rhombohedral nickel(II) sulfide (11-20)/monoclinic zirconia (11-1) contact
functional: ML-r²SCAN+rVV10 with HSE06 band edges
remark: this method failed a lab check
electron barrier: 2.21 eV